Machine-learning estimates, not calculations

- Cu(100) [Fm-3m] deposited on MoTe2(001) [P2_1/m]: ML-r²SCAN+rVV10 work of separation 1.25 J/m^2
- Fm-3m CoSi2(111) on P-62m Pd2Si(0001): ML-r²SCAN+rVV10 work of separation 2.96 J/m^2
- TbMg(100) [Pm-3m] deposited on NiO(100) [Fm-3m]: ML-r²SCAN+rVV10 (remark: this method failed a lab check: work of separation) work of separation 2.14 J/m^2
- HfC(110)–Cu(001) interface: ML-r²SCAN+rVV10 (remark: this method has passed no lab check, and failed one on pairs that react) work of separation 3.58 J/m^2
- P63/mmc Sr(0001) on Pm-3m TaIr3(111): ML-r²SCAN+rVV10 work of separation 2.63 J/m^2
- B-terminated Ta2B(001)–Ag(001) interface: ML-r²SCAN+rVV10 (remark: this method has passed no lab check, and failed one on pairs that react) work of separation 2.72 J/m^2
- P-43m Cu3TaS4(110) on P42/mnm NiF2(100): ML-r²SCAN+rVV10 work of separation 0.62 J/m^2
- NiSi2(111) [Fm-3m] deposited on KNO3(11-20) [R3m]: ML-r²SCAN+rVV10 (remark: this method failed a lab check: work of separation) work of separation 0.42 J/m^2
- Pm-3m ZrRh3(110) on R-3m Ba3As2O8(01-12): ML-r²SCAN+rVV10 (remark: this method failed a lab check: work of separation) work of separation 1.58 J/m^2
- B-terminated ScB2(11−21)–Mo(110) interface: ML-r²SCAN+rVV10 (remark: this method has passed no lab check, and failed one on pairs that react) work of separation 4.9 J/m^2
- VRh3(111) [Pm-3m] deposited on MgI2(0001) [P-3m1]: ML-r²SCAN+rVV10 (remark: this method failed a lab check: work of separation) work of separation 0.61 J/m^2
- RuO2(110) [P4_2/mnm] deposited on MgAu(110) [Pm-3m]: ML-r²SCAN+rVV10 work of separation 2.44 J/m^2
- Pbcn W2C(010) on Fm-3m KI(110): ML-r²SCAN+rVV10 (remark: this method failed a lab check: work of separation) work of separation 0.94 J/m^2
- Al4CO4(010) [Cmc2_1] deposited on Mg2PN3(100) [Cmc2_1]: ML-r²SCAN+rVV10 work of separation 0.99 J/m^2
- Fm-3m Pd(110) on C2/c NdNbO4(010): ML-r²SCAN+rVV10 (remark: this method failed a lab check: work of separation) work of separation 1.15 J/m^2
- Ca2Sn(001) [Pnma] deposited on GdTaO4(001) [P2/c]: ML-r²SCAN+rVV10 work of separation 1.03 J/m^2
- NiB(010) [Cmcm] deposited on MoP(0001) [P-6m2]: ML-r²SCAN+rVV10 work of separation 4.73 J/m^2
- Cu(100) [Fm-3m] deposited on FeAl6(100) [Cmcm]: ML-r²SCAN+rVV10 work of separation 2.78 J/m^2
- Co2Al9(001) [P2_1/c] deposited on K2S(111) [Fm-3m]: ML-r²SCAN+rVV10 (remark: this method failed a lab check: work of separation) work of separation 0.47 J/m^2
- P-6m2 ZrTe(10-11) on R-3c IrF3(10-14): ML-r²SCAN+rVV10 (remark: this method failed a lab check: work of separation) work of separation 4.68 J/m^2
- Pm-3n Nb3Sn(100) on Fm-3m K2Se(110): ML-r²SCAN+rVV10 (remark: this method failed a lab check: work of separation) work of separation 1.2 J/m^2
- P21/m Ir4Si5(001) on Fm-3m SnF3(100): ML-r²SCAN+rVV10 (remark: this method failed a lab check: work of separation) work of separation 0.93 J/m^2
- P4/mmm TiAl(110) on Pm-3m Ni3Si(100): ML-r²SCAN+rVV10 work of separation 4.98 J/m^2
- Pt3Te4(0001) [R-3m] deposited on MnAl(001) [P4/mmm]: ML-r²SCAN+rVV10 work of separation 1.8 J/m^2
- Hf(10-11) [P6_3/mmc] deposited on AcOBr(001) [P4/nmm]: ML-r²SCAN+rVV10 (remark: this method failed a lab check: work of separation) work of separation 0.57 J/m^2
- SrHg(110) [Pm-3m] deposited on YSi2(10-11) [P6/mmm]: ML-r²SCAN+rVV10 work of separation 1.41 J/m^2
- LiYF4(101)–Sn(100) interface: ML-r²SCAN+rVV10 (remark: this method failed a lab check: a work of adhesion's change between two substrates) work of separation 0.28 J/m^2
- LuIr2(111) [Fd-3m] deposited on Pt2B(0001) [P6_3/mmc]: ML-r²SCAN+rVV10 work of separation 4.25 J/m^2
- VB(010) [Cmcm] deposited on LaCuOSe(100) [P4/nmm]: ML-r²SCAN+rVV10 (remark: this method failed a lab check: work of separation) work of separation 2.11 J/m^2
- NaF(100) [Fm-3m] deposited on KPrTe2(0001) [R-3m]: ML-r²SCAN+rVV10 work of separation 0.24 J/m^2
- BaNbO3(100) [Pm-3m] deposited on Ni3Se2(10-11) [R32]: ML-r²SCAN+rVV10 work of separation 1.56 J/m^2
- TbHg(110) [Pm-3m] deposited on Ru2Si(100) [Pnma]: ML-r²SCAN+rVV10 work of separation 3.73 J/m^2